Properties predicted by machine learning for materials that may not exist

compound & symmetry & functional & estimated band gap E$_g$ [eV] \\
\hline
Sc$_{23}$Cu$_7$Ag$_8$Ru & R3 & ML-r2SCAN & 0.00 \\